Properties predicted by machine learning for materials that may not exist

ZrNi₅N in P4/mmm by ML-DFT-r2SCAN => bulk modulus B 202 GPa
P-421m AgYTe2(100) on P4/nmm ThOTe(001) by ML-r2SCAN+rVV10 with HSE06 band edges => valence band offset of AgYTe₂ with respect to ThOTe -0.45 eV
Hg₃Te₂I₂ in Cmm2 by ML-DFT-r2SCAN => electronic contribution to the dielectric constant 7.31
Ag₂GeS₃ in Cmc2₁ by ML-DFT-HSE06 => electronic contribution to the dielectric constant 6.23
BaTi2O5 in C2 by ML-DFT-HSE06 => static dielectric constant ε_0 33.6
Ag₃NbS₄ in P4̄3m, Sr_{Ag} defect by ML-DFT-HSE06 (remark: further charges may be stable) => transition level ε(1+/0) measured from the VBM 1.71 eV
Mg3Cd2S5 in I-4m2 by ML-DFT-HSE06 => estimated energy gap 3.24 eV
Ba₂Mg₃AgP₃O₁₃ in P2₁2₁2₁ by ML-DFT-r2SCAN => bulk modulus B 78 GPa
Ta₂CoMo₃RhO₁₆ in C2 by ML-HSE06, on the structure from r2SCAN+U => electronic contribution to the dielectric constant 5.28
NiSO₄ in Imma by ML-r2SCAN+U (remark: without LO-TO splitting) => highest phonon wavenumber at q = 0 (without LO–TO splitting) 1222 cm-1
RbH₂PO₃ in P2₁/c, Ba_{Rb} defect by ML-r2SCAN with HSE06 band edges (remark: further charges may be stable) => transition level ε(1+/0) measured from the VBM 5.91 eV
CaLa₃Sc₂Pd₉N₆ in P4/mmm by ML-DFT-r2SCAN => estimated energy gap 0.00 eV